Surrogate-model predictions

Compound	Space group	Case	Theory	Remark	Result
monoclinic HfO2	P21/c	Cu_Hf-Ti_Hf pair	ML-predicted HSE06	-	Fermi-level-dependent binding energy at mid-gap 0.36 eV
wurtzite AlN	-	C on N's site next to interstitial Na	estimated HSE06	shallow levels aren't counted	+2/+1 level relative to the VBM 0.07 eV
diamond-cubic germanium	-	Sb at a substitutional site neighboring vanadium at a substitutional site	estimated HSE06	-	binding energy (positive if they attract) (Sb_Ge(+1) + vanadium_Ge(+1) → Sb_Ge–vanadium_Ge(+2)) -0.1 eV
hexagonal GaN	-	As_N-O_i pair	ML-HSE06	-	equilibrium binding energy at the conduction band's bottom 0.2 eV
fluorite CaF2	-	C on Ca's site next to Ge on Ca's site	ML-HSE06	-	energy lowering upon pairing, C_Ca(+2) + Ge_Ca(+2) → C_Ca–Ge_Ca(+4) -0.13 eV
Al2O3	C2/m	mobile interstitial Sb in the 0 charge state, θ-phase	estimated r2SCAN	-	migration enthalpy 0.24 eV
4H-SiC	-	Ti on the C sublattice paired with Al occupying one Si site at nearest-neighbour distance	ML-predicted HSE06	shallow levels aren't counted	thermodynamic +1/0 level above the valence band 1.01 eV
Hf0.5Zr0.5O2 in hafnia's polar orthorhombic form, with Hf and Zr in alternate (001) planes	-	Mg on Zr's site next to a vacancy of Hf	ML-estimated HSE06	shallow levels aren't counted	(-2/-3) level measured from the valence band maximum 2.04 eV
wurtzite ZnO	-	substitutional Na on the Zn site next to an interstitial F atom	ML-estimated HSE06	-	neutral binding energy 1.42 eV
zinc-blende GaAs	-	La substituting for Ga next to an extra H atom between lattice sites	ML-predicted HSE06	-	binding energy (positive if they attract) (between neutral defects) 0.36 eV
cubic Y2O3	Ia-3	P on O's site next to Si on Y's site	surrogate HSE06	-	pair binding energy (P_O(+5) + Si_Y(+1) → P_O–Si_Y(+6)) 1.63 eV
monoclinic ZrO2	-	Si_Zr-Te_O complex	estimated HSE06	-	fixed-charge binding energy (q = 0) 1.88 eV
diamond cubic Si	Fd-3m	Se at a Si site next to a Cu atom at an interstitial site	estimated HSE06	-	energy released by the reaction Se_Si(0) + Cu_i(0) → Se_Si–Cu_i(0) 0.78 eV
alpha-quartz GeO2	P3121	first-neighbour pair formed by a single Y atom replacing Ge and La substituting for Ge	estimated HSE06	shallow levels aren't counted	transition level below conduction band (0/-1) 3.27 eV
2H-WSe2	-	Cl substituting for Se with the Cu-on-W substitution as its nearest neighbour	ML-estimated HSE06	shallow levels aren't counted	thermodynamic -1/-2 level above the valence band 1 eV
rhombohedral LaAlO3	-	B_La-Sc_La pair	ML-HSE06	shallow levels aren't counted	(+3/+2) level measured from the valence band maximum 0.23 eV